Estimates from a network trained on simulations for possibly hypothetical materials (not first-principles results):

Within ML-r2SCAN+rVV10, (BaO)₀.₄₅₈(Al₂O₃)₀.₂₀₅(TeO₂)₀.₃₃₇ glass (remark: a learned potential made the glass) is found to have a density of 4.7 g/cm³.
Within ML-r2SCAN+rVV10, amorphous Sn34Al34Zn23Zr9 oxide (remark: a learned potential made the glass) is found to have a density of 5.3 g/cm³.
Within ML-DFT (r2SCAN), Ni₅₃Al₂₅W₂₂ glass (remark: a learned potential made the glass) is found to have a density of 10.4 g/cm³.
Within ML-DFT (r2SCAN), Zr₈₂Y₁₂P₆ glass (remark: a learned potential made the glass) is found to have a density of 6.2 g/cm³.
Within ML-r2SCAN+rVV10, (Al₂O₃)₀.₇₆(Ga₂O₃)₀.₂₄ glass (remark: a learned potential made the glass) is found to have a density of 3.7 g/cm³.
Within ML-DFT (r2SCAN), Hf₈₇Zr₁₃ glass (remark: a learned potential made the glass) is found to have a density of 12.6 g/cm³.
Within ML-r2SCAN+rVV10, Hf₀.₄₆Y₀.₄Sr₀.₁₄O₁.₀₈₇N₀.₃₈₂ glass (remark: a learned potential made the glass) is found to have a density of 7.0 g/cm³.
(Al₂O₃)₀.₄(B₂O₃)₀.₂₆₇(SiO₂)₀.₃₃₃ glass was studied in ML-r2SCAN+rVV10 (remark: a learned potential made the glass), where its density equals 2.5 g/cm³.
Within ML-r2SCAN+rVV10, (SiO₂)₀.₉₆₄(K₂O)₀.₀₃₆ glass (remark: a learned potential made the glass) is found to have a density of 2.2 g/cm³.
(Y₂O₃)₀.₅₉(Nb₂O₅)₀.₁₆(La₂O₃)₀.₁₅(Al₂O₃)₀.₁ glass was studied in ML-r2SCAN+rVV10 (remark: a learned potential made the glass), where its density equals 5.2 g/cm³.
amorphous Zn80Sn11N9 oxide was studied in ML-r2SCAN+rVV10 (remark: a learned potential made the glass), where its density equals 5.6 g/cm³.
Li₂₀Te₆₃S₁₇ glass was studied in ML-r2SCAN+rVV10 (remark: a learned potential made the glass), where its density equals 5.0 g/cm³.
amorphous Sb82Sn11Mg7 oxide was studied in ML-r2SCAN+rVV10 (remark: a learned potential made the glass), where its density equals 5.7 g/cm³.
In₀.₆₂Ca₀.₃Y₀.₀₈O₁.₀₃₃N₀.₂₁₂ glass was studied in ML-r2SCAN+rVV10 (remark: a learned potential made the glass), where its density equals 5.6 g/cm³.
Within ML-DFT (r2SCAN), Fe₇₇Y₅Si₁₈ glass (remark: a learned potential made the glass) is found to have a density of 6.8 g/cm³.
Within ML-r2SCAN+rVV10, As₂₄Sb₁₂Se₆₄ glass (remark: a learned potential made the glass) is found to have a density of 4.7 g/cm³.
Within ML-r2SCAN+rVV10, amorphous La66Ta21Si13 oxide (remark: a learned potential made the glass) is found to have a density of 6.4 g/cm³.
Within ML-r2SCAN+rVV10, (ZrO₂)₀.₅₆₄(WO₃)₀.₄₁(P₂O₅)₀.₀₂₆ glass (remark: a learned potential made the glass) is found to have a density of 5.5 g/cm³.
amorphous Cr17Sb11Te47S25 was studied in ML-r2SCAN+rVV10 (remark: a learned potential made the glass), where its density equals 5.0 g/cm³.
Within ML-r2SCAN+rVV10, amorphous Ge14Sb3Se83 (remark: a learned potential made the glass) is found to have a density of 4.3 g/cm³.
Within ML-r2SCAN+rVV10, (SnO₂)₀.₆₄(HfO₂)₀.₂₃(ZnO)₀.₁₃ glass (remark: a learned potential made the glass) is found to have a density of 7.2 g/cm³.
(SnO₂)₀.₇(GeO₂)₀.₂₄(WO₃)₀.₀₆ glass was studied in ML-r2SCAN+rVV10 (remark: a learned potential made the glass), where its density equals 6.0 g/cm³.
Within ML-DFT (r2SCAN), amorphous Zr65Ta20Si9Cu6 (remark: a learned potential made the glass) is found to have a density of 8.2 g/cm³.
amorphous Hf93Sn7 oxynitride with 50% N was studied in ML-r2SCAN+rVV10 (remark: a learned potential made the glass), where its density equals 9.9 g/cm³.
Within ML-DFT (r2SCAN), amorphous Fe63B12Co12Sn13 (remark: a learned potential made the glass) is found to have a density of 7.8 g/cm³.
amorphous Ga38Sb5Te48S9 was studied in ML-r2SCAN+rVV10 (remark: a learned potential made the glass), where its density equals 5.2 g/cm³.
Within ML-DFT (r2SCAN), Fe₆₂Ti₁₅W₁₂Hf₁₁ glass (remark: a learned potential made the glass) is found to have a density of 9.9 g/cm³.
(SnO₂)₀.₅₀₃(TeO₂)₀.₂₉₉(B₂O₃)₀.₁₂₆(Al₂O₃)₀.₀₇₂ glass was studied in ML-r2SCAN+rVV10 (remark: a learned potential made the glass), where its density equals 5.2 g/cm³.
Within ML-r2SCAN+rVV10, B₀.₇₃Ca₀.₂₇O₀.₅₄₆N₀.₅₄₆ glass (remark: a learned potential made the glass) is found to have a density of 2.4 g/cm³.
Within ML-r2SCAN+rVV10, (SiO₂)₀.₇(ZrO₂)₀.₃ glass (remark: a learned potential made the glass) is found to have a density of 3.0 g/cm³.
Within ML-r2SCAN+rVV10, (TiO₂)₀.₆₆₇(B₂O₃)₀.₂₂(Al₂O₃)₀.₁₁₃ glass (remark: a learned potential made the glass) is found to have a density of 3.2 g/cm³.
amorphous Se51Mg29P20 oxide was studied in ML-r2SCAN+rVV10 (remark: a learned potential made the glass), where its density equals 3.6 g/cm³.